ML estimates for materials that may not exist (not calculations).

compound & space group & theory & result \\
\hline
SrY₂Sn₂₄Ir₄Pd₈ & I4/mmm & ML-DFT (r2SCAN) & RMS Fermi velocity 4.8 ×10⁵ m/s \\
CaZr₄N₆ & Cmcm & ML-DD-r²SCANH & DD-r2SCANH minimum direct gap minus fundamental gap 0.07 eV \\